These calculated values have been blurred a little, so none is exact.

With exchange and correlation described by approximate DFT-HSE06, the energy with respect to the main interfacial site when replacing Si in the silicon interior for substitutional Tl on Ge or Si sites at the Ge/Si(111) interface (2D concentration of 1.95×10¹⁴ atoms per cm²) is 0.4 eV.
The value we adopt for the approximate DFT-HSE06 binding energy (n-type limit, E_F = E_c, energy released on pairing) of the S_P–H_i pair in zinc-blende gallium phosphide is 0.40 eV.
What does approximate DFT-r2SCAN give for the migration energy (E_m) for three-dimensional transport of La interstitial migration in zinc-blende ZnTe (3+ charge state) (remark: The r2SCAN search in the smaller supercell gave a path whose top lies 0.3 eV above this path's highest saddle in that same cell)? about 0.41 eV.
Our approximate PBE0 estimate of the transition level (+4/+2) above E_v for the C_O–Sr_Hf pair in monoclinic HfZrO4 (HZO) (Pc, modeled as an ordered alloy) (remark: C_O–Sr_Hf(+4) may not be converged; the host may rearrange around C_O–Sr_Hf(+2)) is about 3.3 eV.
Property: conduction-band offset (GaAs0.9375Sb0.0625 minus Zn0.9375Mg0.0625Se); system: the Zn0.9375Mg0.0625Se/GaAs0.9375Sb0.0625 heterojunction, pseudomorphic on GaAs0.9375Sb0.0625(110) (remark: this method failed a lab check: barrier for electrons); approximate HSE06+SOC value: -0.25 eV.
Method: approximate DFT-r2SCAN; property: valence-band offset (AlAs minus GaAs); structure: the AlAs/GaAs(001) interface; value: about -0.58 eV.
[approximate DFT-HSE06] The metastable transition level (+4/+3) below E_c for the F_O–N_O pair in baddeleyite (zirconia) is about 4.2 eV.
Checked the approximate r2SCAN+rVV10 with HSE06 band edges valence-band offset (CsAgO minus Ga2AsP) for tetragonal CsAgO(110) grown on tetragonal Ga2AsP(100) [zincblende (110)] and got about -0.7 eV.
Modelling the As_Ga–Cu_Ga pair in zinc-blende gallium arsenide (F-43m) with approximate DFT-HSE06, one finds that the binding energy ((As_Ga-Cu_Ga)^× from As_Ga^• + Cu_Ga′, energy released on pairing) is 1.4 eV.
We consider SnO on BiTeCl, for which the approximate r2SCAN+rVV10 with HSE06 band edges conduction-band offset (SnO minus BiTeCl) is 3.48 eV.
As for crystalline Hf3TiN4 on amorphous ZrO2 (remark: a learned potential made the glass), the work of separation W_sep without relaxation with approximate DFT-r2SCAN comes out at 2.81 J/m².
Checked the approximate r2SCAN+rVV10 with HSE06 band edges valence-band offset (WSi2N4 minus WSe2) for WSe2 on WSi2N4 (remark: this method failed a lab check: barrier for holes) and got -0.71 eV.
Density functional theory with approximate DFT-r2SCAN puts the bulk-to-interface segregation energy ΔE_seg (InP bulk reference) for the B-for-Al or B-for-In substitution at the heterointerface of In0.5Al0.5As on (001)-oriented InP (2D concentration of 0.72×10¹⁴ atoms per cm²) at about -0.07 eV.
In the case of the B_Ga–Si_As pair in zinc-blende gallium arsenide (F-43m) (remark: B_Ga–Si_As(-1) can rearrange into a lower defect), the lowest obtained energy ΔE_min at 4.7 Å defect spacing and charge -1, measured from the closest-pair configuration from approximate DFT-r2SCAN is 0.19 eV.
Note on the Fe-for-Ga or Fe-for-In substitution at the heterointerface of In0.5Ga0.5As on (001)-oriented InP (2D concentration of 1.43×10¹⁴ atoms per cm²): bulk-to-interface segregation energy ΔE_seg (InP bulk reference) with approximate DFT-r2SCAN is -0.1 eV.
For the E_a for diffusion for vacancy-assisted diffusion of substitutional Ga on Au sites in fcc gold, the approximate DFT-r2SCAN value is 0.5 eV.
Result for Tl substituting for Ge or Si at the Si0.75Ge0.25/Si(001) heterointerface (2D concentration of 1.69×10¹⁴ atoms per cm²) (remark: the alloy is an ordered stand-in), approximate DFT-HSE06 level, solute energy relative to the main interface site (substituted for Si, second atomic layer on the Si0.75Ge0.25 side): 0.0 eV.
For ScRu on top of Si(110) (remark: this method failed its lab check), the Schottky barrier height for electrons expected from approximate r2SCAN with HSE06 band edges is 0.00 eV.
